Estimates, from a fitted model

# ML-estimated thermal conductivity [W/(m K)]
RbBaB₅O₉ is 2.60
VAu₃S₁.₃₇Se₂.₆₃ is 0.71
filled skutterudite CaFe₄As₁₂ is 3.27
Ba₀.₈Pb₀.₂TiS₃ (barium lead titanium sulfide) is 0.483
VGeTe₃ is 1.47
CdGeP0.88As1.12 (I-42d) is 4.13
Mg₀.₅La₀.₀₀₁Mo₁.₄₉₉O₄ (magnesium lanthanum molybdenum oxide) is 4.35
GeO₀.₆₇Se₀.₃₃ is 1.92